Predictions of a model fitted to DFT for known or invented materials.

C28H32NiP2S2 in P-1 was studied in ML-r2SCAN+rVV10 and r2SCAN, where its total infrared intensity equals 5840 km/mol. Re2Er5O12 in C2/m was studied in ML-PBEsol+U, where its total infrared intensity equals 16643 km/mol. KCaN3Br6 in C2/c was studied in ML-DFT-r2SCAN, where its total infrared intensity equals 2141 km/mol. Within ML-DFT-r2SCAN, Bi2NdO4Br in P4/mmm is found to have a total infrared intensity of 7388 km/mol. Within ML-r2SCAN+rVV10 and r2SCAN, BrOF3 in P2_12_12_1 is found to have a total infrared intensity of 1819 km/mol. WSm2LiO6 in P2_1/c was studied in ML-r2SCAN and HSE06, where its total infrared intensity equals 9139 km/mol. Within ML-r2SCAN+U and HSE06, Ba6MnVSn4O18 in P-1 is found to have a total infrared intensity of 29998 km/mol. Within ML-r2SCAN+rVV10 and r2SCAN, Al32Ge15SiS16 in P-4 is found to have a total infrared intensity of 8184 km/mol. Within ML-r2SCAN+U and HSE06, MoYO4 in Cmcm is found to have a total infrared intensity of 6269 km/mol. CaSiH2F4 in P-1 was studied in ML-r2SCAN+U and HSE06, where its total infrared intensity equals 4134 km/mol. AgGa3Tm3YGeO13 in C2 was studied in ML-DFT-r2SCAN, where its total infrared intensity equals 15021 km/mol. La4O3S3 in Pmc2_1 was studied in ML-r2SCAN+rVV10 and r2SCAN, where its total infrared intensity equals 8446 km/mol. GaAgTeS in Cc was studied in ML-DFT-r2SCAN, where its total infrared intensity equals 952 km/mol. HfSeO5 in C2/c was studied in ML-DFT-r2SCAN, where its total infrared intensity equals 6363 km/mol. Within ML-DFT-r2SCAN, CrMgRa2N4 in Pmmn is found to have a total infrared intensity of 8854 km/mol. SnY2ZnO6 in R3 was studied in ML-DFT-r2SCAN, where its total infrared intensity equals 7915 km/mol. CaRbBr3 in P6_3/mmc was studied in ML-r2SCAN+rVV10 and r2SCAN, where its total infrared intensity equals 567 km/mol. Mo4AgGa2KO16 in Cc was studied in ML-DFT-r2SCAN, where its total infrared intensity equals 17401 km/mol. Y3Cu3Sb4 in I-43d was studied in ML-DFT-r2SCAN, where its total infrared intensity equals 1897 km/mol. Within ML-r2SCAN+rVV10 and r2SCAN, Si2Se3Te in Cm is found to have a total infrared intensity of 1754 km/mol. Within ML-DFT-r2SCAN, GdYO3 in P6_3/mmc is found to have a total infrared intensity of 4069 km/mol. Mo2Mg5O8 in I4/mmm was studied in ML-r2SCAN+U and HSE06, where its total infrared intensity equals 10094 km/mol. Within ML-DFT-r2SCAN, TlBe2F5 in C2/c is found to have a total infrared intensity of 3009 km/mol. ZnHgTe2 in Ia-3 was studied in ML-r2SCAN+rVV10 and r2SCAN, where its total infrared intensity equals 542 km/mol.